# Machine-learning estimates

Within ML-r2SCAN meta-GGA, Lu6 N5(10-1) (C2/m, monoclinic) is found to have an E_vac − EF of 2.31 eV.

Hf1 N2 Nb1(01-11) (P-3m1, trigonal) was studied in ML-DFT-LDA, where its E_vac − EF equals 3.43 eV.

Hf1 N3 Ta2(11-22) (P3_112, trigonal) was studied in ML-r2SCAN meta-GGA, where its E_vac − EF equals 3.77 eV.

Ga3 Ni1 O3(001) (Pm, monoclinic) was studied in ML-r2SCAN meta-GGA, where its E_vac − EF equals 4.83 eV.